# Neural-network predictions for real and hypothetical materials

ML-DFT-r2SCAN run on Pt host with Co solute at T = 800 K finished: grain-boundary segregation free energy ΔG_seg = 0.05 eV
ML-r²SCAN+rVV10 run on CaNb2O6(100) [Pbcn]/SrF2(111) [Fm-3m] interface (remark: this method failed a lab check) finished: ideal work of separation (W_sep) = 0.63 J/m2
ML-DFT-r2SCAN run on Y2Cr5Ag2Ge5 (space group P4/mmm) finished: formation energy from the elements = -0.32 eV/atom
ML-r²SCAN+rVV10 run on Mg2HgSeS2 (space group Cmc2_1, orthorhombic) finished: CBM effective mass = 0.242 mₑ
ML-r²SCAN+rVV10 run on KGdS2 (potassium gadolinium sulfide) (space group R-3m, rhombohedral) finished: shear elastic modulus = 30.9 GPa
ML-r²SCAN+rVV10 run on YGaTe2 (yttrium gallium telluride) (space group R-3m, rhombohedral) finished: formation energy from the elements = -1.07 eV/atom
ML-r²SCAN+rVV10 run on amorphous (Ta2O5)0.739(GeO2)0.139(ZrO2)0.122 (remark: a learned potential made the glass) finished: per-atom formation energy = -2.97 eV/atom
ML-DFT-HSE06 run on Ca6La9Nd10Sn20 intermetallic (space group P4/m, tetragonal) (remark: 4f levels left out) finished: predicted band gap = 0.00 eV
ML-r²SCAN with hybrid band edges run on Zn0.7Sc0.3O1.15 on top of monolayer WSe2 (remark: a learned potential made the glass; this method failed a lab check) finished: barrier height for electrons going from WSe2 to Zn0.7Sc0.3O1.15 = 0.68 eV
ML-r²SCAN+rVV10 run on carbon (space group P6_3/mmc, hexagonal), dilute substitutional O finished: solution energy relative to the elemental solute = 3.23 eV
ML-DFT-HSE06 run on BaAg2MgV2O8 (space group P-3, trigonal), Si replacing vanadium (remark: further charges may be stable) finished: (+/0) level relative to the valence band maximum = 0.31 eV
ML-DFT-r2SCAN run on amorphous (In2O3)0.6(GeO2)0.4 (remark: a learned potential made the glass) finished: static relative permittivity εr = 14.4
ML-HSE06 + SOC run on GaAs0.1875Sb0.8125/Al0.6875Ga0.3125As0.875P0.125 interface, pseudomorphic on GaAs(001) (remark: this method failed a lab check) finished: barrier height for electrons going from GaAs0.1875Sb0.8125 to Al0.6875Ga0.3125As0.875P0.125 = 0.01 eV
ML-DFT-r2SCAN run on Sc2Ir2Au intermetallic (space group P4/mbm, tetragonal) finished: plasma frequency = 3.89 eV
ML-DFT-r2SCAN run on amorphous Mo64Ti30Al6 (remark: a learned potential made the glass) finished: per-atom formation energy = 0.14 eV/atom
ML-r²SCAN with HSE06's shift run on amorphous Ga33Se26S41 (at.%) (remark: a learned potential made the glass; this method failed a lab check) finished: predicted optical band gap (Tauc) = 2.06 eV
ML-DFT-r2SCAN run on CaRu gate electrode on Al2O3, with 2 interfacial O atoms per nm² (remark: a learned potential made the glass; this method failed a lab check) finished: eWF = 3.27 eV
ML-DFT-HSE06 run on Ca3TeO6 (space group P21/c), Li on Ca's site (remark: further charges may be stable) finished: (0/-) level relative to the valence band maximum = 0.77 eV
ML-r²SCAN+rVV10 run on amorphous (ZnO)0.671(Ga2O3)0.176(WO3)0.153 (remark: a learned potential made the glass) finished: per-atom formation energy = -1.84 eV/atom
ML-r²SCAN+rVV10 run on (C10H6)(C8H4N2) (space group P-1, triclinic) finished: predicted band gap = 2.25 eV
ML-DFT-r2SCAN run on NaLi2(IO3)3 (space group P2_1/c, monoclinic) finished: mh = 6.6 mₑ
ML-DFT-r2SCAN run on Ni2GaO4 (nickel gallium oxide) (space group Pmma, orthorhombic) (remark: without LO-TO splitting) finished: maximum zone-center phonon frequency (no LO-TO splitting) = 679 1/cm
ML-DFT-r2SCAN run on LaCu2Zn4 (space group I4/mmm) finished: formation energy from the elements = -0.22 eV/atom
ML-DFT-HSE06 run on Al2(AsSe4)Cl (space group P2_1/m, monoclinic) finished: predicted band gap = 2.31 eV